Neither calculated nor measured, every value below is a machine-learned model's estimate of what the named method would find. Some random noise has been added.

Next is an interstitial Ru atom attached to the vacancy-dopant cluster Sn4V in elemental silicon-I (remark: all defects neutral), where estimated HSE06 puts the incremental interstitial binding energy at 2.2 eV.
Density functional theory with estimated r²SCAN puts the segregation energy (best interface site versus semiconductor bulk, negative values favour pile-up) for a single Cu interstitial at the boundary between Si (111) and a film of Ca (fcc) (remark: an idealized interface) at -1.39 eV.
For the Ti5Si3 (Mn5Si3 type)/Ge (110) heterointerface hosting Mg substituting for Ge (remark: an idealized interface), we find the estimated r²SCAN segregation energy (final minus initial energy as the dopant leaves the semiconductor interior for the best interface site) to be -2.57 eV.
For the Ag (001)/rhombohedral MoB2-structured MoB2 (10-14) interface after the addition of 10.0 Al atoms per square nanometre (remark: this method has passed no lab check, and failed one on pairs that react), the relaxed separation work expected from estimated r2SCAN+rVV10 is about 2.6 J m⁻².
The estimated r²SCAN value of the work of separation for an overlayer of Pt (111) on rock salt-structured VN (001) with O at a dose of 7.6e14 cm^-2 at the buried interface (remark: not checked against measurements) is 0.27 J m⁻².
For reference, the estimated r²SCAN segregation energy (negative when the best interface site is more stable than a site inside the semiconductor) for one Zn atom in an interstitial position located at the Ge (100)/V5Si3 boundary (remark: an idealized interface) is -2.1 eV.
Note that the estimated r²SCAN segregation energy per dopant atom for interstitial Cu at the RuB2 (relaxed from COD 1510818)/Ge (100) interface (remark: an idealized interface) is -1.51 eV.
Note on Be on the Si sublattice placed at the Y0.9Hf0.1O1.55-on-SiGe3 (001) interface (remark: an idealized interface; a learned potential made the glass): dopant segregation energy (positive if the dopant prefers the semiconductor interior to every interface site) with estimated r²SCAN is -1.08 eV.
